1. Li₁₅Zr₈ClO₂₄ [No. 1]: ML-HSE average volume per atom 10.7 Å³/atom
2. lead diselenide [No. 29]: ML-r2SCAN+rVV10 cohesive energy Ec 3.13 eV/atom
3. SrRhF6 [P-1]: ML-r²SCAN maximum longitudinal phonon frequency at the Gamma point 666 cm^-1
4. Nb2Fe21B6 [Fm-3m]: ML-r²SCAN ε2^inter(1.5 eV) 29.9